- WSi2 on a Ga2AsSb (110) substrate: ML-r²SCAN areal energy density of the interface 1.79 J/m²
- PdSn3 on InGaAs2(001): ML-r²SCAN areal energy density of the interface 0.58 J/m²